Machine-learning estimates for possibly hypothetical materials (not first-principles results):

We ran ML-r²SCAN on Ca2CuGeSi2 in Fmmm, No. 69 and found that its elastic constant (C12) is 17 GPa. When Cr2MoN4 in Imma is calculated with ML-r²SCAN, the size of the spin polarisation at Fermi level is 2.7 %. When Mg12Cu3NiGe8Se8S24 in Fm-3m, No. 225 is calculated with ML-r²SCAN, the estimated band gap with spin-orbit coupling is 0.05 eV. We ran ML-r²SCAN on Ba2V6Si3 in P-62m, No. 189 and found that its longitudinal sound speed is 4.60 km/s. When SrLaCrMoO6 in Pc, No. 7 is calculated with ML-r2SCAN+U and HSE06, the largest clamped film e31f is 0.242 C/m². When NaMgCoH6 in F-43m, No. 216 is calculated with ML-r2SCAN + SOC, the conduction spin splitting is 0.0 meV. We ran ML-r²SCAN on Sr3Rh2Cu in P4/mmm, No. 123 (remark: probably metallic, and in good metals electrons carry most of the heat) and found that its minimum lattice thermal conductivity is 0.473 W/(m K). We ran ML-HSE on Cs2NaIrCl6 in R-3, No. 148 and found that its estimated least direct gap with spin-orbit coupling is 3.32 eV. When V4TiNi5 in P1, No. 1 is calculated with ML-r²SCAN, the absorption of a small sphere in water (400 to 700 nm) is 10.5 μm²/μm³. When Y3ScFe8Si4 in F-43m, No. 216 is calculated with ML-r²SCAN, the interband ε2 (1.25 eV) is 28.2. When Zr2Zn3 in Fdd2, No. 43 is calculated with ML-r²SCAN, the states at Fermi level is 0.66 per eV per atom. We ran ML-r2SCAN+rVV10 on the Mg (0001)–TaN (001) (rock salt type) interface (remark: this method failed a lab check) and found that its work of adhesion (at most twice the metal's surface energy) is 1.30 J/m².